Estimates from a network trained on simulations for materials that may not exist:

Compound & Space group & Theory & Imaginary part of the interband dielectric function at 1.25 eV \\
\hline
Zn2SnHf & F-43m, cubic & ML-DFT-r2SCAN & 24.0 \\
Ga2Sr9Ta & P4/mmm, tetragonal & ML-DFT-r2SCAN & 22.4 \\
Sc3Ni2Ir7 & R-3m & ML-DFT-r2SCAN & 50.9 \\
Ni3AgSi8 & R-3 & ML-DFT-r2SCAN & 20.9 \\
Zn3Co9Pt4Rh3 & C2/m & ML-DFT-r2SCAN & 42.8 \\
SnCa2Sr & Cmcm, orthorhombic & ML-DFT-r2SCAN & 15.4 \\
Cd3Y & Cmcm, orthorhombic & ML-DFT-r2SCAN & 27.8 \\
Mg4Hf3 & I4/mmm, tetragonal & ML-DFT-r2SCAN & 34.9 \\
Zn2Pd8Se & P4/mmm, tetragonal & ML-DFT-r2SCAN & 39.6 \\
Al9Ni2La & I41/amd, tetragonal & ML-DFT-r2SCAN & 48.7 \\
Au4Y & I4/m, tetragonal & ML-DFT-r2SCAN & 30.4 \\
Y3ZrIr4 & P4/mmm & ML-DFT-r2SCAN & 29.0 \\
Zn3RhZr4 & P4/mmm, tetragonal & ML-DFT-r2SCAN & 32.1 \\
Ga2Au2Tl & I4/mmm, tetragonal & ML-DFT-r2SCAN & 34.8 \\
Ga2Pd4MnNb & P4/mmm, tetragonal & ML-DFT-r2SCAN & 23.4 \\
Ga3InHo3Sb3 & R-3m, rhombohedral & ML-DFT-r2SCAN & 28.3 \\
Cu3Pt4Pd & I4/mmm, tetragonal & ML-DFT-r2SCAN & 40.9 \\
Ga2Nb3ZrC2 & P3m1, trigonal & ML-DFT-r2SCAN & 26.1 \\
Ir8NiMg2 & C2/m, monoclinic & ML-DFT-r2SCAN & 62 \\
Al3CuHf3Si2 & P-62m, hexagonal & ML-DFT-r2SCAN & 33.5 \\
Al2V2Ca & I4/mmm, tetragonal & ML-DFT-r2SCAN & 21.5 \\
SiNbCP & P-6m2, hexagonal & ML-DFT-r2SCAN & 14.5 \\
La6As3PO2 & C2/m & ML-r²SCAN+rVV10 & 1.32 \\
Mg6Ag5Al & P2/m & ML-DFT-r2SCAN & 27.8 \\